Estimates only: a machine-learned model predicted what each named method would give, and no value below is a calculation or measurement. Some random noise has been added.

When the complex formed by a zirconium interstitial and a bromine dopant on an arsenic site in GaAs is treated with ML-estimated HSE06, the complex binding energy (> 0 is attractive) for neutral pair from neutral constituents is 0.3 eV.
If you need the pairing energy for neutral defects (isolated defects minus complex) for Ta on Si's site next to interstitial Li in ZrSiO4 (I41/amd), ML-estimated HSE06 gives 0.5 eV.
For In(Ti)-C(Ti) in anatase titanium dioxide, the pairing energy (neutral pair from neutral constituents, positive means attraction) at the ML-estimated HSE06 level of theory is 0.84 eV.
We consider a defect pair of N at an interstitial site and W at an interstitial site in beta-gallium sesquioxide, for which the ML-estimated HSE06 binding energy Eb for neutral defects (> 0 is attractive) is 5.20 eV.
Method: ML-estimated HSE06; property: binding energy (positive if they attract) (between neutral defects); structure: a pair made of an aluminum vacancy and silver incorporated on the lanthanum sublattice ($\mathrm{V_{Al}}$–$\mathrm{Ag_{La}}$) in rhombohedral LAO; value: about -1.01 eV.
Q: What is the ML-estimated HSE06 binding energy Eb (neutral defects, energy cost of separating the pair) for the Pt(i)–Ag(Si) pair in zircon-type HfSiO4? A: 6.4 eV.
The predicted pair binding energy (positive if bound) for neutral pair from neutral constituents for the vacancy–Al complex (V$_{O}$–Al$_{La}$) in hexagonal lanthanum(III) oxide, using ML-estimated HSE06, is about 0.73 eV.
